Approximate values from a learned model for known or invented materials (not first-principles results):

ML-r²SCAN run on Fe7TlSr9Se18O3 (P-1, No. 2) finished: formation energy from the elements = -1.5 eV per atom
ML-r²SCAN run on Ga3Sr5F19 (P-3c1, No. 165) finished: formation energy from the elements = -3.6 eV per atom
ML-r²SCAN+rVV10 run on SnCr2Sc2O11 (R-3, No. 148) finished: formation energy from the elements = -2.4 eV per atom
ML-r²SCAN run on Ti2NiZn3O9 (P3c1, No. 158) finished: formation energy from the elements = -2.1 eV per atom
ML-r²SCAN+rVV10 run on SnVTiC (P-3m1, No. 164) finished: formation energy from the elements = -0.6 eV per atom
ML-r²SCAN run on Ru2InAu8 (P-1, No. 2) finished: formation energy from the elements = 0.1 eV per atom
ML-r²SCAN+rVV10 run on Li2CsBr2Cl (P-1, No. 2) finished: formation energy from the elements = -2.0 eV per atom
ML-r²SCAN+rVV10 run on Bi6Ta3Ca3Te16 (P-62m, No. 189) finished: formation energy from the elements = -0.6 eV per atom
ML-r²SCAN run on Y3Mg9Ag2 (P21) finished: formation energy from the elements = -0.1 eV per atom
ML-HSE run on Be2HgTe3 (Cc, No. 9) finished: formation energy from the elements = -0.4 eV per atom
ML-r²SCAN+U run on PdZnCuF6 (C2/c, No. 15) finished: formation energy from the elements = -1.9 eV per atom
ML-r²SCAN run on KNaBaGa2O2N2 (P2/m) finished: formation energy from the elements = -1.3 eV per atom